Machine-learned estimates follow: all values approximate what the named method would give, and none is a calculation or measurement. Some random noise has been added.

For a system consisting of the Sb<sub>Ga</sub>–Zn<sub>Ga</sub> pair in zinc-blende gallium arsenide (F-43m, cubic), the ML-estimated HSE06 E<sub>bind</sub> (energy cost of separating the pair) for neutral defects is 1.47 eV.
When Cl on O's site next to In on Cu's site in Cu2O (Pn-3m) is treated with ML-estimated HSE06, the association energy (isolated defects minus complex) for neutral defects is 1.2 eV.
Q: What is the ML-estimated HSE06 binding energy (positive if they attract) (between neutral defects) for interstitial Cu adjacent to interstitial Fe in bixbyite indium oxide (Ia-3, no. 206)? A: -0.2 eV.
We consider the Pt_i–Mg_Zn complex in B4 zinc oxide, for which the ML-estimated HSE06 pair binding energy for neutral pair from neutral constituents (energy cost of separating the pair) is about 0.7 eV.
In the ML-estimated HSE06 description of substitutional gallium on the scandium site next to substitutional hafnium on the scandium site in cubic Sc₂O₃, the binding energy (positive if they attract) (between neutral defects) is 1.1 eV.
Our ML-estimated HSE06 estimate of the complex binding energy (energy released on pairing) for neutral defects for the (Vac_Cd + C_Cd) complex in cubic CdTe is about 1.24 eV.
Turning to a pair of adjacent defects in 1L-MoTe2 comprising ruthenium at a site normally held by Te and bismuth occupying one Mo site, the ML-estimated HSE06 pair stabilization energy (energy saved by combining two neutral defects into a neutral complex) amounts to about 1.15 eV.
What does ML-estimated HSE06 give for the E_b for neutral pair from neutral constituents (positive = bound) of Au in an interstitial position next to a Sb substitutional on N in wurtzite GaN (P6_3mc)? about 1.0 eV.
The ML-estimated HSE06 number for the binding energy (positive if they attract) (between neutral defects) of the nitrogen-nitrogen pair (N_Se–N_Se) in zincblende zinc selenide is 0.3 eV.
In ML-estimated HSE06, the E_bind for neutral pair from neutral constituents (positive means attraction) associated with W on Ti's site next to interstitial Sc in anatase TiO2 (I41/amd) is 1.33 eV.
In the case of the Cd–H complex (Cd_La–H_O) in A-lanthanum oxide, the pairing energy for neutral defects (> 0 is attractive) from ML-estimated HSE06 is 1.0 eV.
According to ML-estimated HSE06, the pair binding energy for neutral defects (energy cost of separating the pair) for the (Cuᵢ + Se_O) complex in monoclinic hafnium dioxide equals 0.49 eV.
As for Nb on Zn's site next to O on Te's site in ZnTe (F-43m), the binding energy (neutral defects, positive means attraction) with ML-estimated HSE06 comes out at 1.7 eV.
